* amorphous Si76Sc20Mg4 oxide: ML-r2SCAN meta-GGA (remark: a learned potential made the glass) estimated bandgap with tail states 4.4 eV
* amorphous germanium-silicon-sulfur (12 at.% Ge, 18 at.% Si and 70 at.% S): ML-r2SCAN+D3 (remark: a learned potential made the glass) estimated bandgap without tail states 2.6 eV
* amorphous Se63Al24Ti13 oxide: ML-r2SCAN meta-GGA (remark: a learned potential made the glass) estimated bandgap with tail states 3.0 eV
* amorphous Ga40Si14Te29Se17: ML-r2SCAN+D3 (remark: a learned potential made the glass) estimated bandgap without tail states 1.6 eV